Y2O3 (space group Ia-3), Mn on Y's site | ML-r2SCAN with HSE06 band edges (remark: further charges may be stable) | E(0/-) - E_VBM: 3.00 eV
tetragonal tin dioxide (space group P42/mnm, tetragonal), Al_{Sn} center | ML-r2SCAN with HSE06 band edges (remark: further charges may be stable) | E(0/-) - E_VBM: 0.97 eV
MoWSe2SO (space group P21), Se on Mo's site | ML-hybrid DFT (HSE06) (remark: further charges may be stable) | E(0/-) - E_VBM: 0.85 eV
tetragonal beryllium diphosphide (space group I41/a, tetragonal), Ge_{P} center | ML-hybrid DFT (HSE06) (remark: further charges may be stable) | E(0/-) - E_VBM: 0.74 eV
triclinic As1 O4 Sb1 Zr2 (space group P1, triclinic), v_{Zr} center | ML-hybrid DFT (HSE06) (remark: further charges may be stable) | E(0/-) - E_VBM: 0.13 eV
orthorhombic N4 Sr3 W1 (space group Pmn21, orthorhombic), C_{N} center | ML-r2SCAN with HSE06 band edges (remark: further charges may be stable) | E(0/-) - E_VBM: 1.53 eV
LiYMgTe3 (space group P6322), Y vacancy | ML-hybrid DFT (HSE06) (remark: further charges may be stable) | E(0/-) - E_VBM: 0.30 eV
orthorhombic Cd2 Se1 Te2 Zn1 (space group Cmc21, orthorhombic), Li_{Zn} center | ML-DD-RSH-CAM (remark: further charges may be stable) | E(0/-) - E_VBM: 0.06 eV
monoclinic Ca2 Ga1 Ge1 P1 (space group P21/m, monoclinic), Ge_{P} center | ML-r2SCAN+rVV10 with HSE06 band edges (remark: further charges may be stable) | E(0/-) - E_VBM: 0.21 eV
MgSiAsP (space group Cc), O on P's site | ML-r2SCAN with HSE06 band edges (remark: further charges may be stable) | E(0/-) - E_VBM: 1.29 eV
rhombohedral B2 Ga1 O6 Y1 (space group R-3, rhombohedral), Cu_{i} center | ML-hybrid DFT (HSE06) (remark: further charges may be stable) | E(0/-) - E_VBM: 5.57 eV
monoclinic Al1 K3 Sb2 (space group C2/c, monoclinic), Sb_{i} center | ML-hybrid DFT (HSE06) (remark: further charges may be stable) | E(0/-) - E_VBM: 0.72 eV
InTe (space group R3m), N on Te's site | ML-DD-RSH-CAM (remark: further charges may be stable) | E(0/-) - E_VBM: 0.07 eV
tetragonal As4 Mg1 Sn2 Zn1 (space group I-4, tetragonal), C_{As} center | ML-hybrid DFT (HSE06) (remark: further charges may be stable) | E(0/-) - E_VBM: 0.01 eV
monoclinic zinc pyrovanadate (space group C2/c, monoclinic), Ge_{V} center | ML-hybrid DFT (HSE06) (remark: further charges may be stable) | E(0/-) - E_VBM: 1.01 eV
triclinic Al1 Ni1 Pd1 S6 Sc1 (space group P1, triclinic), S_{Ni} center | ML-hybrid DFT (HSE06) (remark: further charges may be stable) | E(0/-) - E_VBM: 1.05 eV
rhombohedral Ba1 S6 Sb2 Sn1 (space group R-3, rhombohedral), v_{Sn} center | ML-hybrid DFT (HSE06) (remark: further charges may be stable) | E(0/-) - E_VBM: 1.01 eV
monoclinic Al2 Ge2 O7 (space group C2/c, monoclinic), Mg_{Al} center | ML-DD-RSH-CAM (remark: further charges may be stable) | E(0/-) - E_VBM: 3.02 eV
cubic copper vanadium telluride (space group P-43m, cubic), Gd_{Cu} center | ML-r2SCAN+rVV10 with HSE06 band edges (remark: further charges may be stable; 4f levels left out) | E(0/-) - E_VBM: 0.81 eV
rhombohedral zinc metastannate (space group R3c, rhombohedral), Al_{Sn} center | ML-r2SCAN with HSE06 band edges (remark: further charges may be stable) | E(0/-) - E_VBM: 1.01 eV
tetragonal Cd1 Mg4 S5 (space group I-4m2, tetragonal), Li_{Mg} center | ML-DD-RSH-CAM (remark: further charges may be stable) | E(0/-) - E_VBM: 1.40 eV
monoclinic Cr1 Cu1 Hf1 S4 (space group P2/m, monoclinic), Cr_{Cu} center | ML-r2SCAN with HSE06 band edges (remark: further charges may be stable) | E(0/-) - E_VBM: 1.29 eV
tetragonal germanium disulfide (space group I41/acd, tetragonal), Ga_{Ge} center | ML-r2SCAN+rVV10 with HSE06 band edges (remark: further charges may be stable) | E(0/-) - E_VBM: 0.92 eV
tetragonal copper tungsten sulfide (space group I-42m, tetragonal), H_{i} center | ML-hybrid DFT (HSE06) (remark: further charges may be stable) | E(0/-) - E_VBM: 2.10 eV